1. hexagonal LaSc$_3$Ag$_2$ [P6/mmm, hexagonal]: ML-r2SCAN imaginary part of the dielectric function at 633 nm 15.5